ML-r2SCAN predicts that a neutral Sn-site vacancy in Si7Sn [P-43m] (Sn-rich chemical potentials) has a defect formation enthalpy ΔHf of 3.5 eV.
ML-r2SCAN predicts that a neutral Pd-site vacancy in HfPd2Si3 [P6/mmm] (Pd-rich chemical potentials) has a defect formation enthalpy ΔHf of 1.3 eV.
ML-r2SCAN gives a neutral N vacancy in Sr4Be32PC12N7 [R3] (N-rich) a defect formation enthalpy ΔHf of 5.3 eV.
ML-r2SCAN gives a neutral Ga-site vacancy in Ga5V6 [C2/m] (Ga-rich chemical potentials) a defect formation enthalpy ΔHf of 2.2 eV.